CaCd3O4 (Pmmm); ML-r²SCAN; G 59 GPa
Zr9Se8 (Imm2); ML-r²SCAN; G 63 GPa
Ba3Ra2Co15O30 (P-3m1); ML-r²SCAN; G 46.2 GPa
Zn2Al2Re (I4/mmm); ML-GGA-PBEsol; G 76 GPa
Pt6Cu2B (P-62m); ML-r²SCAN; G 46.8 GPa
MnCo5Os4 (R-3m); ML-r²SCAN; G 135 GPa
ScMgIn (P-62m); ML-r²SCAN; G 43.2 GPa
AuAlTiS4 (Imma); ML-r²SCAN; G 30.3 GPa
La4PtSe2S (P2/m); ML-r²SCAN+rVV10; G 32.9 GPa
AgCuB2Se4 (P2221); ML-r²SCAN+rVV10; G 33.8 GPa
Pb5ZrO8 (P21212); ML-r²SCAN+rVV10; G 24.7 GPa
Ag2CdIn2S5 (C2221); ML-r²SCAN; G 15.0 GPa
Mg5Te4S (P3m1); ML-r²SCAN+rVV10; G 13.2 GPa
LaCe3N4 (P63/mmc); ML-r²SCAN; G 66 GPa
La6NiIr2 (P21/c); ML-r²SCAN; G 13.4 GPa
ErCoSi2 (Immm); ML-r²SCAN; G 82 GPa